Machine-learning estimates, not calculations

Im-3m Cr(100)/Im-3m Fe(110) interface by ML-estimated r²SCAN+rVV10 => ideal work of separation 3.98 J/m2
Pm-3m ScPt3(100)/F-43m ZnS(100) interface by ML-estimated r²SCAN+rVV10 (remark: this method failed a lab check: work of separation) => ideal work of separation 1.91 J/m2
Fddd Sc2S3(001) on Ama2 Sr2SnS4(100) by ML-estimated r²SCAN+rVV10 => ideal work of separation 0.77 J/m2
Fm-3m YPo(100)/P4/nmm AcOBr(001) interface by ML-estimated r²SCAN+rVV10 (remark: this method failed a lab check: work of separation) => ideal work of separation 0.32 J/m2
Im-3m Li(110)/P4mm BaTiO3(110) interface by ML-estimated r²SCAN+rVV10 (remark: this method failed a lab check: work of separation) => ideal work of separation 1.61 J/m2
Fd-3m ZrW2(100) on Fm-3m CoSi2(111) by ML-estimated r²SCAN+rVV10 => ideal work of separation 4.25 J/m2
I4_1/amd Mo2N(100)/Fm-3m Fe3Al(100) interface by ML-estimated r²SCAN+rVV10 => ideal work of separation 5.34 J/m2
P6_3/mcm Y5Ge3(0001)/Fm-3m Ir(100) interface by ML-estimated r²SCAN+rVV10 => ideal work of separation 4.4 J/m2
R-3m PtCoO2(01-12)/I-4 Zr3Te(101) interface by ML-estimated r²SCAN+rVV10 => ideal work of separation 3.24 J/m2
Fm-3m TaN(100)/P6_3/mmc Be(0001) interface by ML-estimated r²SCAN+rVV10 => ideal work of separation 2.62 J/m2
I-4 Ni3P(100)/Pna2_1 BiInO3(010) interface by ML-estimated r²SCAN+rVV10 (remark: this method failed a lab check: work of separation) => ideal work of separation 1.53 J/m2
LaPO4(001)–Os(0001) interface by ML-estimated r²SCAN+rVV10 (remark: this method failed a lab check: a work of adhesion's change between two substrates) => ideal work of separation 1.01 J/m2
Pm-3m YPd3(111)/I-42d CuInSe2(103) interface by ML-estimated r²SCAN+rVV10 (remark: this method failed a lab check: work of separation) => ideal work of separation 1.99 J/m2
P6/mmm NbAu2(11-20)/Im-3m Cr(111) interface by ML-estimated r²SCAN+rVV10 => ideal work of separation 3.64 J/m2
P4mm BaTiO3(210) on F-43m CdSe(110) by ML-estimated r²SCAN+rVV10 => ideal work of separation 0.78 J/m2
Fm-3m AcH2(111)/R-3m RbNdO2(0001) interface by ML-estimated r²SCAN+rVV10 (remark: this method failed a lab check: work of separation) => ideal work of separation 0.17 J/m2
Fd-3m MgCu2(110) on Cmcm TiSi2(021) by ML-estimated r²SCAN+rVV10 => ideal work of separation 2.77 J/m2
I4/mcm Co2B(110)/P6_3/mcm Zr5Al3C(0001) interface by ML-estimated r²SCAN+rVV10 => ideal work of separation 4.58 J/m2
Fm-3m Cu(100)/Pa-3 FeS2(100) interface by ML-estimated r²SCAN+rVV10 (remark: this method failed a lab check: work of separation) => ideal work of separation 1.77 J/m2
Fm-3m LaMg3(100)/P-42_1m BaTe3(001) interface by ML-estimated r²SCAN+rVV10 (remark: this method failed a lab check: work of separation) => ideal work of separation 1.99 J/m2
P6/mmm VB2(10-11) on P-3m1 MgCl2(0001) by ML-estimated r²SCAN+rVV10 (remark: this method failed a lab check: work of separation) => ideal work of separation 0.26 J/m2
Pm-3m HoRh(100)/R3m InSe(0001) interface by ML-estimated r²SCAN+rVV10 (remark: this method failed a lab check: work of separation) => ideal work of separation 1.86 J/m2
Pm-3m TbHg(100) on I4/mmm TiAl3(112) by ML-estimated r²SCAN+rVV10 => ideal work of separation 2.63 J/m2
P6_3/mmc Ru(10-11)/P4/mmm MnAl(201) interface by ML-estimated r²SCAN+rVV10 => ideal work of separation 4.43 J/m2